Properties predicted by machine learning for materials that may not exist (not first-principles results):

When rhombohedral Sr2BiVO6 [No. 148] is calculated with ML-r2SCAN meta-GGA, the high-frequency dielectric constant ε_∞ is 6.84.
We ran ML-r2SCAN meta-GGA on triclinic ordered Mg0.25Zn1.75BeP2 [No. 1] and found that its electronic dielectric permittivity ε_el (r2SCAN meta-GGA) is 10.3.